Q: What does ML-r2SCAN+rVV10 with HSE06 band edges give for monolayer BiOBr in contact with Cu(110) (remark: this method failed a lab check)?
A: The Schottky barrier to the conduction band is -0.58 eV.

Task: estimate the ML-r2SCAN result for triclinic Ir4Zn7 [P-1].
Answer: ħω_p 3.18 eV

Q: What does ML-r2SCAN give for the (10-10) surface of trigonal NaZnBr3 [P321]?
A: The E_vac − E_VBM is 7.05 eV.

Task: estimate the ML-r2SCAN result for monoclinic La2MgPtO6 [P21/c] (for T = 300 K).
Answer: isotopically pure κph 4.9 W m-1 K-1

Task: estimate the ML-r2SCAN result for tetragonal Ga2SnGe3O9 [P4mm].
Answer: high-frequency dielectric constant 3.92

Task: estimate the ML-HSE06 + SOC result for a Si0.75Ge0.125Sn0.125/Si0.875Ge0.125 heterostructure, strained to Si0.25Ge0.75 (001) (remark: this method failed a lab check).
Answer: valence band offset (Si0.75Ge0.125Sn0.125 relative to Si0.875Ge0.125) 0.15 eV

Task: estimate the ML-r2SCAN+rVV10 result for InGaSb2(100) [zincblende (110)] on top of Ca2GeO4(100) (remark: this method failed a lab check).
Answer: interfacial work of separation 0.46 J m-2

Q: What does ML-PBEsol give for the (061) surface of HfMg [Cmcm]?
A: The WF is 3.88 eV.

Q: What does ML-r2SCAN+rVV10 give for triclinic C12H19BiO4 [P-1]?
A: The average electron effective mass is 4.6 m_0.

Task: estimate the ML-r2SCAN result for In18.2Zn14.9Sn8.3O58.7 glass (remark: a learned potential made the glass).
Answer: total dielectric constant (electronic + ionic) 15.2

Task: estimate the ML-r2SCAN with HSE06 band edges result for the point defect Vac_Se in trigonal BaMg2Se3 [P-3m1] (in the growth environment that most promotes this defect) (remark: further charges may be stable).
Answer: formation energy ΔEf with the Fermi level at the center of the bandgap -0.42 eV

Q: What does ML-r2SCAN give for the (310) surface of cubic Ga13Hg4Al12 [I-43m]?
A: The specific surface energy is 0.59 J m-2.